Task: estimate the ML-DFT-r2SCAN result for a dilute Ga impurity in Ag (silver).
Answer: solution energy relative to the elemental solute -0.03 eV

Q: What does ML-r2SCAN+rVV10 with HSE06 band edges give for 1L WSSe (Se side down)/Nb2CS2 (remark: this method failed a lab check)?
A: The n-type barrier height is 1.97 eV.

Q: What does ML-DFT-r2SCAN give for Li2PtTeO6 (Pnn2)?
A: The CBM effective mass is 1.79 m_0.

Task: estimate the ML-DFT-r2SCAN result for a film of Fe3Si on InAlP2(001).
Answer: γ_int 1.71 J/m2

Q: What does ML-DFT-r2SCAN give for Sr4UWO10 (C2/c)?
A: The r2SCAN-BTE orientationally averaged lattice thermal conductivity at room temperature in the isotopically pure limit is 1.88 W/(m K).

Task: estimate the ML-r2SCAN+rVV10 result for ZnGa2Se4 (zinc gallium selenide) (I-4) (temperature: 300).
Answer: r2SCAN-BTE orientationally averaged lattice thermal conductivity at room temperature in the isotopically pure limit 9.2 W/(m K)

Q: What does ML-r2SCAN+rVV10 with HSE06 band edges give for the interface between Tl(0001) and Y2SiO5(001)?
A: The n-type barrier height is 2.98 eV.

Q: What does ML-DFT-HSE06 give for the point defect In_Be in Zn4BeS5 (P4mm) (remark: further charges may be stable)?
A: The (+1/0) defect level above the top of the valence band is 2.88 eV.

Q: What does ML-r2SCAN+rVV10 give for amorphous Hf57Zn27Cu16 oxide (remark: a learned potential made the glass)?
A: The mass density is 8.32 g/cm^3.

Q: What does ML-DFT-HSE06 give for a (110)-oriented pyrite-type osmium diselenide surface (from the bulk band edges)?
A: The ionization energy is 5.69 eV.

Q: What does ML-DFT-r2SCAN give for LiMn2Pd3 (P2/m)?
A: The K0 is 116 GPa.

Task: estimate the ML-r2SCAN with HSE06 band edges result for the point defect W_Ta in InTaO4 (indium tantalate) (P2/c) (under the most favorable growth conditions for the defect) (remark: further charges may be stable).
Answer: E_form (EF at midgap) -0.64 eV